| Formula | Space group | Functional | Remark | ω_max(Γ) [1/cm] |
|---|---|---|---|---|
| Al6Zn6BiSbIr2S17 | P21 | ML-r2SCAN+rVV10 | without LO-TO splitting | 495 |